These calculated values have been blurred a little, so none is exact

At the approximate HSE06 level, Be on Ga's site next to a vacancy of N in wurtzite GaN (P63mc) shows an energy released by the reaction Be_Ga(-1) + v_N(+3) → Be_Ga–v_N(+2) of 2.33 eV.
According to approximate HSE06, the 1NN complex of Al on the Ga sublattice with the Ga vacancy in β-Ga2O3 (remark: Al_Ga–v_Ga(+1) can rearrange into a lower defect; Al_Ga–v_Ga can rearrange into a lower defect) has a transition level for +1/0 relative to the VBM of 1.27 eV.
According to approximate HSE06, Ca on Al's site next to interstitial H in sapphire (Al2O3) has a binding energy (positive if they attract) (between neutral defects) of 6.18 eV.
According to approximate r2SCAN, C interstitial [+4] in anatase TiO2 has a migration barrier (in all three dimensions) of 1.29 eV.
According to approximate HSE06, a vacant Zn site in cubic ZnSe has a -1/-2 ionization level above the VBM of 0.28 eV.
At the approximate HSE06 level, Sn substituting for In and a single Ga atom replacing Zn side by side in InGaZnO4 (P2/m) (an ordered alloy) shows a binding energy (positive if they attract) (Ga_Zn(+1) + Sn_In(+1) → Ga_Zn–Sn_In(+2)) of -0.59 eV.
At the approximate HSE06 level, the 1NN complex of the Nb-on-Zr substitution with the H interstitial in monoclinic ZrO2 shows a stabilization energy of the pair in Nb_Zr(0) + H_i(+1) → Nb_Zr–H_i(+1) of -0.13 eV.
According to approximate HSE06, a nearest-neighbor pair of an antimony atom occupying a silicon site and germanium substituting for silicon in silicon has an energy lowering upon pairing, Ge_Si(0) + Sb_Si(+1) → Ge_Si–Sb_Si(+1) of -0.38 eV.
According to approximate HSE06, a Ti_Hf substitution paired with Y in place of one Hf atom in Hf0.5Zr0.5O2 in hafnia's polar orthorhombic form, with Hf and Zr in alternate (001) planes has a binding energy (attraction positive) for Ti_Hf(0) + Y_Hf(0) → Ti_Hf–Y_Hf(0) of 0.52 eV.
According to approximate HSE06, the Si_Al substitutional defect next to a single As vacancy in zinc-blende AlAs (remark: Si_Al–v_As can rearrange into a lower defect) has a stabilization energy of the pair in Si_Al(+1) + v_As(-1) → Si_Al–v_As(0) of 0.16 eV.
At the approximate HSE06 level, the Al_Si-Ti_Hf complex in HfSiO4 (I41/amd) shows a binding energy (positive if they attract) (Al_Si(0) + Ti_Hf(0) → Al_Si–Ti_Hf(0)) of 0.07 eV.
At the approximate HSE06 level, C on the Si sublattice and a single Na interstitial side by side in α-quartz SiO2 (remark: C_Si–Na_i can rearrange into a lower defect) shows a binding energy (positive if they attract) (C_Si(0) + Na_i(0) → C_Si–Na_i(0)) of 1.94 eV.
According to approximate r2SCAN, interstitially diffusing Si [+2] in bulk hexagonal BN has an energy barrier for diffusion (excluding formation) (within the (0 0 1) plane) of 0.72 eV.
According to approximate HSE06, Mg on In's site next to interstitial F in bixbyite In2O3 (Ia-3) (remark: Mg_In–F_i can rearrange into a lower defect; F_i can rearrange into a lower defect) has a binding energy (positive if they attract) (Mg_In(-1) + F_i(0) → Mg_In–F_i(-1)) of 0.6 eV.
According to approximate HSE06, a vacant lanthanum site beside a Hf_Al substitution in rhombohedral LaAlO3 has a defect-pair binding energy for Hf_Al(+1) + v_La(-2) → Hf_Al–v_La(-1) of 0.84 eV.
According to approximate HSE06, B substituting for C immediately neighbouring interstitial H in C (Fd-3m) has an energy gain upon B_C(-1) + H_i(+1) → B_C–H_i(0) of 2.83 eV.